Machine-learning estimates, not calculations

According to ML-HSE06, Be occupying one Ti site immediately neighbouring one Al atom in place of a host Sr atom in tetragonal SrTiO3 has a binding energy (positive if they attract) (Fermi level at mid-gap) of 0.17 eV.
According to ML-HSE06, the Ba_In-F_P complex in zinc-blende InP (remark: shallow levels aren't counted) has a transition level above valence band (0/-1) of 1.2 eV.
According to surrogate HSE06, B on Sn's site next to a vacancy of O in litharge-type SnO has an association energy for B_Sn(+1) + v_O(0) → B_Sn–v_O(+1) of 0.81 eV.
According to ML-estimated HSE06, Nb substituting for Al adjacent to B occupying one Al site in wurtzite AlN in P63mc (remark: shallow levels aren't counted) has a transition level above valence band (-1/-2) of 5.47 eV.
At the surrogate HSE06 level, Re migration by the vacancy mechanism in TiO2 in P42/mnm (rutile, on Ti's site, paired with a vacancy of Ti, charge -1) shows a long-range migration barrier of 2.47 eV.
According to estimated HSE06, one Cu atom in an interstitial position with the S-on-C substitution as its nearest neighbour in C in Fd-3m (remark: shallow levels aren't counted) has a E_C − ε(+3/+2) of 4.82 eV.
According to surrogate HSE06, the 1NN complex of an empty N lattice site with a single Ga interstitial in wurtzite GaN in P63mc has an equilibrium binding energy at mid-gap of 1.31 eV.
At the ML-HSE06 level, interstitial Be next to interstitial Ni in silicon (remark: shallow levels aren't counted) shows a ε(+2/0) measured down from the conduction band edge of 0.73 eV.
According to estimated r2SCAN, Cr_Si bound to a nearest-neighbour Si vacancy in charge state +2 in 4H-SiC has an energy barrier for diffusion (excluding formation) of 5.33 eV.
According to ML-estimated HSE06, Lu replacing a Ca atom next to a Mn_i interstitial in fluorite CaF2 has a binding energy (positive if they attract) (Lu_Ca(+1) + Mn_i(+1) → Lu_Ca–Mn_i(+2)) of -0.28 eV.
At the surrogate HSE06 level, the N_O-P_O pair in rutile SnO2 (remark: shallow levels aren't counted) shows a +4/+2 level relative to the VBM of 1.58 eV.
According to ML-HSE06, a complex of S at a site normally held by O and a single C atom replacing Al at nearest-neighbour separation in α-Al2O3 has a binding energy for all-neutral constituents of 1.99 eV.